Output of a DFT surrogate for possibly hypothetical materials:

We ran an ML model of a dielectric-dependent hybrid+SOC on LaYO3/BaZrxHf1−xO3 (x = 0.75), strained to PbHfO3 (001) (remark: this method failed a lab check) and found that its conduction band step from LaYO3 to BaZr0.75Hf0.25O3 is -1.9 eV.
When Ta2La2O7Cl2 (No. 12) is calculated with ML-r²SCAN, the high-frequency relative permittivity is 4.5.
We ran ML-r²SCAN on crystalline Hf3WN4 on amorphous Al2O3 (remark: a learned potential made the glass) and found that its work of adhesion Wad for rigid separation is 1.1 J/m².
We ran ML-HSE on a N substitutional on Se in Sc2Se3 (No. 70) (remark: further charges may be stable) and found that its acceptor ionization energy (0/-) is 0.0 eV.
When ZnNiCo2C (No. 123) is calculated with ML-r²SCAN, the plasma frequency ωp is 1.9 eV.
We ran ML-r²SCAN on double perovskite NbInCa2O6 and found that its static dielectric constant is 28.
We ran ML-r²SCAN on Rh4CuIn3La2Ca (No. 123) and found that its elastic shear modulus is 30 GPa.
We ran ML-r2SCAN+rVV10 on AlGe2Te (No. 164) (evaluated at temperature T = 300 K) and found that its κL (isotopically pure) is 19 W m⁻¹ K⁻¹.
When GaScGe (No. 63) is calculated with ML-r²SCAN, the elastic shear modulus is 51 GPa.
We ran ML-r2SCAN on a learned potential's paths on B migration by the vacancy mechanism in GaRh2B2 (I4/mmm) (path: the easiest) and found that its migration energy ΔEm is 1.5 eV.
When Mo2Hg5Ni3O15 (No. 11) is calculated with ML-r2SCAN+U and HSE06, the high-frequency relative permittivity is 5.1.
When the (010) surface of K3Na2AlGe2S8 (P-1) (from the bulk band edges) is calculated with ML-HSE, the VBM depth below vacuum is 5.1 eV.
When 1L SnO supported on Ga(010) is calculated with ML-r2SCAN+rVV10, the work of adhesion W_adh for rigid separation is 1.0 J/m².
We ran ML-r²SCAN on CaMgVO4F (No. 15) (evaluated at temperature T = 300 K) and found that its κL (isotopically pure) is 2.3 W m⁻¹ K⁻¹.
When PbHfO3/KNbO3, strained to SrTiO3 (001) is calculated with an ML model of a dielectric-dependent hybrid+SOC (remark: this method failed a lab check), the conduction band step from PbHfO3 to KNbO3 is -1.0 eV.
When Ti6ScSi2 (No. 164) is calculated with ML-r²SCAN, the elastic shear modulus is 59 GPa.
When MgTaSb (Pnma) is calculated with ML-HSE, the predicted energy band gap is 0.0 eV.
We ran an ML model of the study of adsorption in HSE06 (starting from r2SCAN's structures) on the (13-1) facet of Cu7Cr6Hf (No. 12) and found that its hybrid-DFT (HSE06) adsorption energy for *F is -1.9 eV.
We ran ML-r2SCAN+rVV10 with HSE06 band edges on tetragonal BaNb7O9(001) deposited on orthorhombic PdP2O6(010) (remark: this method failed a lab check) and found that its n-SBH is 1.9 eV.
When Fm-3m CeO2(110) on I-4 ZnGa2S4(100) is calculated with ML-r2SCAN+rVV10 with HSE06 band edges, the valence band step from ZnGa2S4 to CeO2 is 1.7 eV.
When SnPd2LaAs (No. 129) is calculated with ML-r²SCAN, the ΔEf is -1.0 eV/atom.
We ran ML-GGA-PBEsol on Er4BTe3 (Cmmm) and found that its compression modulus is 70 GPa.
We ran ML-r2SCAN+rVV10 on BaBi2Se4 (P4/mcc) and found that its elastic shear modulus is 17 GPa.
When Sc2MoCoO6 (No. 14) is calculated with ML-r2SCAN+U (remark: without LO-TO splitting), the highest Γ-point phonon frequency is 699 cm⁻¹.